Machine-learned estimates follow: all values approximate what the named method would give, and none is a calculation or measurement. Some random noise has been added.

Q: What is the ML-r2SCAN+rVV10 film-substrate work of separation (including relaxation, with the impurity remaining on the surface where it is more stable) for Fe(110)/Pt-ended delafossite-type PtCoO2(0001) with 14.6 atoms/nm² of C between film and substrate (remark: this method has passed no lab check, and failed one on pairs that react)? A: 4.5 J/m2.
Within ML-r2SCAN+rVV10, the relaxed work of separation (cost per unit area of detaching the film, with the impurity on the more favourable face) for the Al(111)/Nb-ended NbB2(0001) (aluminium diboride structure) interface after the addition of 1.7 atoms/nm² of O (remark: this method has passed no lab check, and failed one on pairs that react) comes to 3.4 J/m².
Based on ML-r2SCAN+rVV10, the relaxed work of separation (impurity left on the energetically preferred surface) for the interface between Co(0001) and zircon-type ZrSiO4(100) containing O at 6.3 atoms per nm² (remark: this method failed a lab check: a work of adhesion's change between two substrates) is estimated at 0.6 J/m2.
Turning to the Sr(111)/N-ended ε-Fe2N-type Ta2N(-12-11) interface with B impurities at 5.9e14 cm⁻² (remark: this method has passed no lab check, and failed one on pairs that react), the ML-r2SCAN+rVV10 relaxed separation work amounts to 2.1 J/m².
In ML-r2SCAN, the impurity-modified work of separation associated with Ru(0001) in contact with TiO2(110) (rutile structure) across an interface containing a sheet density of 1.2e15 N atoms per cm² (remark: not checked against measurements) is 0.1 J/m².
For a system consisting of the Sr(001)/orthorhombic perovskite-type LaScO3(100) junction incorporating B at a coverage of 2.12 ML (remark: this method failed a lab check: a work of adhesion's change between two substrates), the ML-r2SCAN+rVV10 work of separation (relaxed separated slabs minus the joined interface, per unit area, with the impurity on its preferred side) is about 0.64 J/m².
For the work of separation (relaxed separated slabs minus the joined interface, per unit area, with the impurity on its preferred side) for Cr(110) on NbN(110) (rock salt structure) with an amount of O equivalent to 0.44 ML between them (remark: not checked against measurements), the ML-r2SCAN value is about 2.1 J/m².
Here the relaxed interfacial work of separation for the Fe(110)/CaO(001) (rock salt structure) junction incorporating 7.9 atoms of Cl per square nanometre (remark: this method failed a lab check: a work of adhesion's change between two substrates) is given by ML-r2SCAN+rVV10 as 0.5 J/m².
Q: What is the ML-r2SCAN+rVV10 relaxed work of adhesion for a layer of Cu(111) on a substrate of Ti-ended Ti2SC(0001) (211 MAX structure) with F at 9.7 atoms per nm² sandwiched between them (remark: this method has passed no lab check, and failed one on pairs that react)? A: about 0.6 J/m².
The short answer is that the ML-r2SCAN+rVV10 work of separation (relaxed, with the impurity staying on whichever surface gives the lower energy) for Re(0001) bonded to rutile-type TiO2(101) with F at 0.27 monolayer coverage in between (remark: this method failed a lab check: a work of adhesion's change between two substrates) is 1.66 J/m2.
Result for rock salt-type TiN(001) covered first with Cl at 6.2 atoms per nm² and then with Ag(001) (remark: this method has passed no lab check, and failed one on pairs that react), ML-r2SCAN+rVV10 level, relaxed work of separation: about 1.15 J/m².
Note on the interface between Sb(0001) and TaN-ended Ta2N(-12-11) (ε-Fe2N structure) containing 9.8 N atoms per square nanometre (remark: not checked against measurements): relaxed work of separation (cost per unit area of detaching the film, with the impurity on the more favourable face) with ML-r2SCAN is 0.0 J/m².
The table lists the ML-r2SCAN work of separation after relaxation for the Pd(001)/MoO2(100) (tugarinovite structure) boundary decorated with 3.7 atoms/nm² of O (remark: not checked against measurements) as about 0.9 J/m².
The predicted work of separation after relaxation for the Pb(001)/NiSi(011) (MnP structure) interface with H at an areal density of 3.5 nm^-2 (remark: this method has passed no lab check, and failed one on pairs that react), using ML-r2SCAN+rVV10, is about 1.03 J/m².
